Machine-learning estimates, not calculations

We ran surrogate r2SCAN+rVV10 on Pmc21 AlGaN2(100) [wurtzite (11-20)] on I41/amd HfSiO4(110) and found that its interfacial work of separation is 1.39 J/m2.
We ran surrogate r2SCAN+rVV10 on I4/mcm CoSn2(110) on I-42d CuInTe2(110) (remark: this method failed a lab check: work of separation) and found that its interfacial work of separation is 0.76 J/m2.
When SrTiO3 (100) covered by PdCu3 (100) is calculated with surrogate r2SCAN+rVV10 (remark: this method failed a lab check: work of separation), the interfacial work of separation is 1.49 J/m2.
When CsN3 (100) covered by Si (111) is calculated with surrogate r2SCAN+rVV10, the interfacial work of separation is 0.67 J/m2.
When NaInSe2 (10-14) covered by SrNb4O6 (001) is calculated with surrogate r2SCAN+rVV10 (remark: this method failed a lab check: work of separation), the interfacial work of separation is 1.21 J/m2.
When R32 Ni3Se2(10-11) on Fm-3m LiF(100) is calculated with surrogate r2SCAN+rVV10 (remark: this method failed a lab check: work of separation), the interfacial work of separation is 0.29 J/m2.
We ran surrogate r2SCAN+rVV10 on I4/mmm CaO2(001) on P63mc AlN(11-20) and found that its interfacial work of separation is 0.87 J/m2.
We ran surrogate r2SCAN+rVV10 on Pd3Sn (100) covered by PdCu3 (100) and found that its interfacial work of separation is 3.67 J/m2.
We ran surrogate r2SCAN+rVV10 on Ta2Se3 (10-1) covered by Mo5Si3 (110) and found that its interfacial work of separation is 1.41 J/m2.
We ran surrogate r2SCAN+rVV10 on TiAl (110) covered by Nb3Au (100) and found that its interfacial work of separation is 3.51 J/m2.
When R-3m Bi3Se4(0001) on C2/m NbAs2(20-1) is calculated with surrogate r2SCAN+rVV10, the interfacial work of separation is 0.74 J/m2.
We ran surrogate r2SCAN+rVV10 on CoSi2 (110) covered by α-W (100) and found that its interfacial work of separation is 4.86 J/m2.
When Li2S (110) covered by α-W (100) is calculated with surrogate r2SCAN+rVV10 (remark: this method failed a lab check: work of separation), the interfacial work of separation is 1.43 J/m2.
We ran surrogate r2SCAN+rVV10 on Fm-3m NbN(100) on P63/mmc C(0001) and found that its interfacial work of separation is 0.6 J/m2.
When LaTaO4 (100) covered by Rb2Se (110) is calculated with surrogate r2SCAN+rVV10, the interfacial work of separation is 0.94 J/m2.
When MgGeP2 (001) covered by VFeSb (100) is calculated with surrogate r2SCAN+rVV10, the interfacial work of separation is 2.41 J/m2.
We ran surrogate r2SCAN+rVV10 on the interface between Ga (010) and ZnTiO3 (0001) (remark: this method failed a lab check: a work of adhesion's change between two substrates) and found that its interfacial work of separation is 0.96 J/m2.
When Ge (110) covered by CuAlS2 (101) is calculated with surrogate r2SCAN+rVV10, the interfacial work of separation is 0.96 J/m2.
When GaF3 (01-12) covered by SnO2 (100) is calculated with surrogate r2SCAN+rVV10, the interfacial work of separation is 1.21 J/m2.
We ran surrogate r2SCAN+rVV10 on I4/mmm Mn2Au(001) on P-62m TaN(10-11) and found that its interfacial work of separation is 3.01 J/m2.
We ran surrogate r2SCAN+rVV10 on Ca(111) on BaWO4(001) (scheelite structure) (remark: this method failed a lab check: a work of adhesion's change between two substrates) and found that its interfacial work of separation is 0.92 J/m2.
We ran surrogate r2SCAN+rVV10 on PrCd (100) covered by Mo3Si (100) and found that its interfacial work of separation is 3.23 J/m2.
We ran surrogate r2SCAN+rVV10 on Bi (0001) covered by AuZn (110) and found that its interfacial work of separation is 0.89 J/m2.
We ran surrogate r2SCAN+rVV10 on Tc (10-11) covered by Nb5Se4 (110) and found that its interfacial work of separation is 2.66 J/m2.